Learned estimates of DFT results for materials that may not exist.

body-centered tetragonal In, dilute Al solute / ML-r2SCAN / solution energy relative to the elemental solute 0.55 eV
α-Cr, dilute Ti solute / ML-r2SCAN / solution energy relative to the elemental solute 0.39 eV
Sn (I41/amd), dilute Ge solute / ML-r2SCAN / solution energy relative to the elemental solute 0.47 eV
Hf (P63/mmc), dilute Ti solute / ML-r2SCAN / solution energy relative to the elemental solute 0.21 eV
Ru (P63/mmc), dilute Co solute / ML-r2SCAN / solution energy relative to the elemental solute 0.57 eV
P (R-3m), dilute Ba solute / ML-r2SCAN+rVV10 / solution energy relative to the elemental solute 1.00 eV
alpha-Ta, dilute Fe solute / ML-r2SCAN / solution energy relative to the elemental solute 0.37 eV